ML-HSE06 hybrid DFT predicts that SnSiP2 (R3m) has an estimated energy gap of 0.31 eV.

ML-HSE06 hybrid DFT gives CsAu2S3 (R-3m, no. 166) an estimated energy gap of 2.03 eV.

ML-HSE06 hybrid DFT gives AlGeO3 (C2/m) an estimated energy gap of 5.04 eV.

ML-HSE06 hybrid DFT predicts that HTe (Pm, no. 6) has an estimated energy gap of 0.92 eV.

ML-DD-r2SCANH with spin-orbit coupling predicts that LiThAgAs2 (P3m1, no. 156) has an estimated energy gap of 1.25 eV.

ML-HSE06 with spin-orbit coupling gives Rb5Nb2Te4Br9 (Immm, no. 71) an estimated energy gap of 1.42 eV.

ML-HSEsol predicts that NiMgAuS3 (R3m) has an estimated energy gap of 0.27 eV.

ML-HSE06 hybrid DFT predicts that Sr3Ca3Hf2O10 (P21/c, no. 14) has an estimated energy gap of 5.52 eV.

ML-GW (G0W0 from HSE06) predicts that CuCd2GaTe4 (I-42m, no. 121) has an estimated energy gap of 1.47 eV.

ML-HSE06 hybrid DFT gives MgPdO3 (R-3, no. 148) an estimated energy gap of 3.26 eV.

ML-HSE06 hybrid DFT gives Y2ErInS6 (P21, no. 4) (remark: 4f levels left out) an estimated energy gap of 2.70 eV.

ML-HSE06 hybrid DFT predicts that CsK3Ga4Hg8Te16 (P21/m, no. 11) has an estimated energy gap of 1.29 eV.